# Values estimated by a neural network for real and hypothetical materials (not simulated directly)

At the ML-DFT (r2SCAN) level, NaGaMo2O8 in C2/c (at 300 K) shows a median phonon group velocity (heat-carrying modes) of 2.1 km s⁻¹.
According to ML-DFT (r2SCAN), Mg₅Cr₇O₁₆ in C222₁ (at 300 kelvin) has a median phonon group velocity (heat-carrying modes) of 4.4 km s⁻¹.
At the ML-DFT (r2SCAN) level, K₆CuGa₄O₁₀ in P-1 (at 300 kelvin) shows a median phonon group velocity (heat-carrying modes) of 2.4 km s⁻¹.
At the ML-r2SCAN+rVV10 level, NaYTe₂ in R-3m (at 300 kelvin) shows a median phonon group velocity (heat-carrying modes) of 1.7 km s⁻¹.
At the ML-r2SCAN+rVV10 level, Bi₇AlSb₈ in F-43m (at 300 kelvin) shows a median phonon group velocity (heat-carrying modes) of 1.3 km s⁻¹.
At the ML-DFT (r2SCAN) level, GaLu(InO₃)₂ in R-3 (at 300 kelvin) shows a median phonon group velocity (heat-carrying modes) of 2.9 km s⁻¹.
At the ML-r2SCAN+U+rVV10 level, Fe₄Nb₂O₉ in Cc (at 300 kelvin) shows a median phonon group velocity (heat-carrying modes) of 3.0 km s⁻¹.
According to ML-DFT (r2SCAN), ScOF in I-4m2 (at 300 kelvin) has a median phonon group velocity (heat-carrying modes) of 4.0 km s⁻¹.
According to ML-DFT (r2SCAN), SrCaSi in Pnma (at 300 kelvin) has a median phonon group velocity (heat-carrying modes) of 2.5 km s⁻¹.
According to ML-DFT (r2SCAN), Na₅Mg₂S₄I in I4mm (at 300 kelvin) has a median phonon group velocity (heat-carrying modes) of 2.2 km s⁻¹.
According to ML-r2SCAN+U, Ba₂CrVO₆ in P6₃/mmc (at 300 kelvin) has a median phonon group velocity (heat-carrying modes) of 3.2 km s⁻¹.
At the ML-DFT (r2SCAN) level, AuVO₂ in P6₃/mmc (at 300 kelvin) shows a median phonon group velocity (heat-carrying modes) of 3.4 km s⁻¹.
At the ML-r2SCAN+rVV10 level, Na₈GeSb₄ in Fd-3m (at 300 kelvin) shows a median phonon group velocity (heat-carrying modes) of 1.7 km s⁻¹.
According to ML-DFT (r2SCAN), K3AlTeH7 in Pm (at 300 K) has a median phonon group velocity (heat-carrying modes) of 1.9 km s⁻¹.
According to ML-DFT (r2SCAN), AgTiO(AsO₄) in P2₁/c (at 300 kelvin) has a median phonon group velocity (heat-carrying modes) of 2.1 km s⁻¹.
At the ML-DFT (r2SCAN) level, SmDy2O4I in P4/mmm (at 300 K) shows a median phonon group velocity (heat-carrying modes) of 2.3 km s⁻¹.
At the ML-r2SCAN+rVV10 level, Rb₂HgS₂ in R3 (at 300 kelvin) shows a median phonon group velocity (heat-carrying modes) of 1.3 km s⁻¹.
At the ML-DFT (r2SCAN) level, MgAu2F8 in P21/c (at 300 K) shows a median phonon group velocity (heat-carrying modes) of 1.6 km s⁻¹.
According to ML-DFT (r2SCAN), CaMoO4 in P1 (at 300 K) has a median phonon group velocity (heat-carrying modes) of 2.6 km s⁻¹.
At the ML-DFT (r2SCAN) level, Sr₂N₂S in P4₂/mmc (at 300 kelvin) shows a median phonon group velocity (heat-carrying modes) of 2.5 km s⁻¹.
According to ML-DFT (r2SCAN), Cs₃Ca₃Cu₆Ni₂Ge₃Se₁₆ in P-1 (at 300 kelvin) has a median phonon group velocity (heat-carrying modes) of 1.5 km s⁻¹.
According to ML-DFT (r2SCAN), Y₆TeO₁₂ in R-3 (at 300 kelvin) has a median phonon group velocity (heat-carrying modes) of 3.6 km s⁻¹.
At the ML-DFT (r2SCAN) level, CaZnOS in P6₃mc (at 300 kelvin) shows a median phonon group velocity (heat-carrying modes) of 2.8 km s⁻¹.
At the ML-DFT (r2SCAN) level, Sr₂MgMoO₆ in P2₁/c (at 300 kelvin) shows a median phonon group velocity (heat-carrying modes) of 2.8 km s⁻¹.